Ag<sub>2</sub>Au<sub>5</sub>Ti<sub>8</sub>Y<sub>4</sub> (space group No. 139) by ML-r2SCAN meta-GGA => plasma frequency 2.32 eV
ZrAuSn (space group P63/mmc) by ML-r2SCAN meta-GGA => plasma frequency 2.44 eV
Sc3Si2P4Ir6 (space group I4/mmm) by ML-r2SCAN meta-GGA => plasma frequency 3.24 eV
Al<sub>2</sub>CoRh (space group No. 225) by ML-r2SCAN meta-GGA => plasma frequency 4.48 eV
Ca<sub>15</sub>Ga<sub>3</sub>In<sub>12</sub>Mg<sub>2</sub> (space group No. 71) by ML-r2SCAN meta-GGA => plasma frequency 3.29 eV
La10Ge3Bi3 (space group P4/mmm) by ML-r2SCAN meta-GGA => plasma frequency 2.24 eV
La<sub>3</sub>SrZn<sub>2</sub> (space group No. 123) by ML-r2SCAN meta-GGA => plasma frequency 2.68 eV
W2Ni9Al (space group P4/mmm) by ML-r2SCAN meta-GGA => plasma frequency 2.79 eV
CaLaZn<sub>34</sub>Zr<sub>2</sub> (space group No. 194) by ML-r2SCAN meta-GGA => plasma frequency 3.46 eV
CsSc8Te10 (space group Pmm2) by ML-r2SCAN meta-GGA => plasma frequency 2.16 eV
AlCu<sub>7</sub>Hf<sub>21</sub>Ni<sub>7</sub>Si<sub>23</sub> (space group No. 109) by ML-r2SCAN meta-GGA => plasma frequency 2.32 eV
Rh₂HfMg (space group #123) by ML-r2SCAN meta-GGA => plasma frequency 3.27 eV
Fe<sub>6</sub>Ge<sub>4</sub>Sc (space group No. 166) by ML-r2SCAN meta-GGA => plasma frequency 1.77 eV
Sr2Cu3AgAs4 (space group P-4m2) by ML-r2SCAN meta-GGA => plasma frequency 4.39 eV
AsPtSc<sub>2</sub> (space group No. 63) by ML-r2SCAN meta-GGA => plasma frequency 3.36 eV
Al<sub>5</sub>Ni<sub>3</sub>ZnZr<sub>12</sub> (space group No. 2) by ML-r2SCAN meta-GGA => plasma frequency 1.98 eV
B<sub>3</sub>Fe<sub>18</sub>Ir<sub>3</sub>Sr<sub>6</sub>Zr<sub>7</sub> (space group No. 44) by ML-r2SCAN meta-GGA => plasma frequency 1.57 eV
Ir<sub>4</sub>Si<sub>2</sub>Sr (space group No. 140) by ML-r2SCAN meta-GGA => plasma frequency 3.19 eV
In<sub>13</sub>O<sub>3</sub> (space group No. 38) by ML-r2SCAN meta-GGA => plasma frequency 4.26 eV
GaTcSbPd2Rh (space group Pmma) by ML-r2SCAN meta-GGA => plasma frequency 3.39 eV
AsGaHf<sub>4</sub>N<sub>2</sub> (space group No. 187) by ML-r2SCAN meta-GGA => plasma frequency 3.60 eV
Pt3GaGe5 (space group Pmn21) by ML-r2SCAN meta-GGA => plasma frequency 4.10 eV
AsLa<sub>6</sub>Se<sub>5</sub> (space group No. 12) by ML-r2SCAN+rVV10 => plasma frequency 4.25 eV
Au<sub>2</sub>FeSc<sub>16</sub>Sr<sub>3</sub> (space group No. 162) by ML-r2SCAN meta-GGA => plasma frequency 1.33 eV